Surrogate-model predictions

Q: What does ML-r2SCAN+rVV10 give for Pnma SnS (100) covered by P4/nmm PaAs2 (001) (remark: this method failed a lab check: work of separation)?
A: The interfacial work of separation is 0.47 J m-2.

Task: estimate the ML-r2SCAN+rVV10 result for P-3m1 ZrTe2 (0001) covered by Pnma PtSi (100).
Answer: interfacial work of separation 0.67 J m-2

Task: estimate the ML-r2SCAN+rVV10 result for P3121 AlPO4 (10-10) covered by P63mc AlN (11-20).
Answer: interfacial work of separation 1.25 J m-2

Task: estimate the ML-r2SCAN+rVV10 result for C2/m TiO (201) covered by Fm-3m TiN (100).
Answer: interfacial work of separation 2.25 J m-2

Task: estimate the ML-r2SCAN+rVV10 result for Fm-3m CaO (100) covered by P3121 GaPO4 (10-12).
Answer: interfacial work of separation 1.37 J m-2

Q: What does ML-r2SCAN+rVV10 give for C2/m Zn2V2O7 (110) covered by Im-3m V (100) (remark: this method failed a lab check: work of separation)?
A: The interfacial work of separation is 3 J m-2.

Q: What does ML-r2SCAN+rVV10 give for I4/m Zr5Te4 (110) covered by P63/mcm Ti5Si3 (10-10)?
A: The interfacial work of separation is 2.3 J m-2.

Task: estimate the ML-r2SCAN+rVV10 result for Im-3m Mo (110) covered by I4/mcm Pt3Ge (101).
Answer: interfacial work of separation 4.61 J m-2

Q: What does ML-r2SCAN+rVV10 give for Fd-3m Pd13Te3(100) on Fm-3m NaCl(100) (remark: this method failed a lab check: work of separation)?
A: The interfacial work of separation is 0.52 J m-2.

Task: estimate the ML-r2SCAN+rVV10 result for Fm-3m Pd(110) on I4/m Nb5Se4(110).
Answer: interfacial work of separation 2.42 J m-2

Q: What does ML-r2SCAN+rVV10 give for Al(001) on W2C(111) (ζ-Fe2N structure) (remark: this method has passed no lab check, and failed one on pairs that react)?
A: The interfacial work of separation is 3.21 J m-2.

Q: What does ML-r2SCAN+rVV10 give for Im-3m Nb(100) on Pnma Pt2Ge3(201)?
A: The interfacial work of separation is 4.21 J m-2.

Task: estimate the ML-r2SCAN+rVV10 result for F-43m GaAs (111)A covered by Im-3m Nb (110) (remark: this method failed a lab check: work of separation).
Answer: interfacial work of separation 2.5 J m-2

Q: What does ML-r2SCAN+rVV10 give for In (101)/LiTaO3 (11−20) (remark: this method failed a lab check: a work of adhesion's change between two substrates)?
A: The interfacial work of separation is 0.58 J m-2.

Q: What does ML-r2SCAN+rVV10 give for Pnma Sn2S3 (001) covered by I-42m Cu2ZnGeS4 (001)?
A: The interfacial work of separation is 0.43 J m-2.

Task: estimate the ML-r2SCAN+rVV10 result for Pnma TcP3 (100) covered by Pmmn Cu3Al (001) (remark: this method failed a lab check: work of separation).
Answer: interfacial work of separation 2.19 J m-2